Estimated by a model fitted to DFT

wurtzite zinc(II) oxide, Mn interstitial migration, 3+ charge state by estimated r2SCAN meta-GGA -> migration barrier 0.89 eV
β-gallium(III) oxide, Al interstitial migration, 1+ charge state by ML-predicted HSE06 hybrid DFT -> migration barrier 1.39 eV
SiC [P63mc], As migration by the vacancy mechanism, 4H, on Si's site, paired with a vacancy of Si, charge 0 by ML-HSE06 hybrid DFT -> migration barrier 5.08 eV
zinc blende ZnTe, S interstitial migration, neutral charge state by ML-estimated HSE06 hybrid DFT -> migration barrier 0.7 eV
monoclinic zirconium dioxide, Sn interstitial migration, 2+ charge state by ML-estimated HSE06 hybrid DFT -> migration barrier 2.42 eV
CdTe [F-43m], Si migration by the vacancy mechanism, zinc-blende, on Cd's site, paired with a vacancy of Cd, charge 0 by ML-estimated r2SCAN meta-GGA -> migration barrier 1.91 eV
HfO2 [P21/c], Sc migration by the interstitial mechanism, monoclinic, charge +3 by ML-r2SCAN meta-GGA -> migration barrier 2.43 eV
zinc blende indium(III) phosphide, C interstitial migration, 2- charge state by estimated r2SCAN meta-GGA -> migration barrier 1.24 eV